Estimated by a model fitted to DFT

When TiAl(101) bonded to CoSi2(111) is calculated with ML-estimated r2SCAN+rVV10 (remark: this method has passed no lab check, and failed one on pairs that react), the work of separation W_sep is 3.48 J/m².
We ran ML-estimated r2SCAN+rVV10 on hexagonal NiAs(10-10) on cubic CoAl(110) and found that its work of separation W_sep is 2.34 J/m².
When cubic ScAl3(111) on orthorhombic GeSe(100) is calculated with ML-estimated r2SCAN+rVV10 (remark: this method failed a lab check: work of separation), the work of separation W_sep is 0.93 J/m².
When tetragonal AlInAs2(100) [zincblende (110)] on orthorhombic P2O5(100) is calculated with ML-estimated r2SCAN+rVV10, the work of separation W_sep is 0.27 J/m².
We ran ML-estimated r2SCAN+rVV10 on monoclinic Nb6C5(110) on cubic Fe(111) and found that its work of separation W_sep is 4.32 J/m².
We ran ML-estimated r2SCAN+rVV10 on tetragonal LuVO4(100) on tetragonal YPO4(100) and found that its work of separation W_sep is 1.78 J/m².
We ran ML-estimated r2SCAN+rVV10 on cubic Ag(100) on cubic PdCu3(100) and found that its work of separation W_sep is 2.74 J/m².
We ran ML-estimated r2SCAN+rVV10 on tetragonal PdHg(110) on orthorhombic Sn2S3(001) (remark: this method failed a lab check: work of separation) and found that its work of separation W_sep is 0.76 J/m².
When orthorhombic TaNi3(001) on orthorhombic NiSi(011) is calculated with ML-estimated r2SCAN+rVV10, the work of separation W_sep is 3.81 J/m².
When cubic C(111) on InSe(0001) [P63/mmc] is calculated with ML-estimated r2SCAN+rVV10, the work of separation W_sep is 1.51 J/m².
When tetragonal CuAlSe2(103) on rhombohedral Ba3P2O8(0001) is calculated with ML-estimated r2SCAN+rVV10, the work of separation W_sep is 0.39 J/m².
We ran ML-estimated r2SCAN+rVV10 on cubic LaPd3(100) on rhombohedral Bi(01-12) and found that its work of separation W_sep is 2.19 J/m².
We ran ML-estimated r2SCAN+rVV10 on Zr(0001) on SrF2(110) (fluorite structure) (remark: this method failed a lab check: a work of adhesion's change between two substrates) and found that its work of separation W_sep is 0.89 J/m².
When Ag(001) bonded to TiC(110) is calculated with ML-estimated r2SCAN+rVV10 (remark: this method has passed no lab check, and failed one on pairs that react), the work of separation W_sep is 2.35 J/m².
When P-3m1 CaZn2P2(0001) on P-3m1 SrMg2N2(10-11) is calculated with ML-estimated r2SCAN+rVV10, the work of separation W_sep is 1.1 J/m².
When rhombohedral LaCuO3(11-20) on TiSi2(021) [Cmcm] is calculated with ML-estimated r2SCAN+rVV10, the work of separation W_sep is 3.33 J/m².